Rough figures, taken from calculations and perturbed at random

We ran approximate HSE on F on O's site next to Mg on Al's site in θ-Al2O3 (C2/m) and found that its transition level above valence band (+1/0) is -0.07 eV.
We ran approximate HSE on the (Al_Si–As_Si) defect complex in 4H-SiC and found that its binding energy (positive if they attract) (between neutral defects) is 3.82 eV.
We ran approximate HSE on the point defect Si_Zr in monoclinic ZrO2 (No. 14) and found that its transition level above valence band (0/-1) is 4.65 eV.
We ran approximate HSE on the (Lu_Hf–Li_i) defect complex in m-HfO2 (remark: some electrons of Lu_Hf–Li_i(-1) may be the host's own; some electrons of Lu_Hf–Li_i(-2) may be the host's own) and found that its transition level above valence band (-1/-2) is 5.74 eV.